crystal	space group	theory	largest local spin moment inside an integration sphere [μB]
Cu2CoSnSe4	I-42m	ML-r2SCAN	2.32
Ta5Mn4NbCo	P4/mmm	ML-r2SCAN	1.44
Mg2GdO3	P-3m1	ML-r2SCAN	6.99
Cr12SnP12W3O51	P4/mmm	ML-r2SCAN+U	2.98
V2Ni8Si	C2/m	ML-r2SCAN	0.49
La4Mg6Zn2Cu3Sn6	R-3m	ML-r2SCAN	0.23
Li2Mg7Co7Ni14B3C10	P1	ML-r2SCAN	1.04
TaMo2O6	P42nm	ML-r2SCAN+U	1.68
Cr2P2S7	C2/m	ML-r2SCAN+U	3.20
YCoIrGe2	I-4m2	ML-r2SCAN	0.82
HfV5O7	P21/m	ML-r2SCAN+U	2.21
ScCrRuP2	I-4m2	ML-r2SCAN	2.37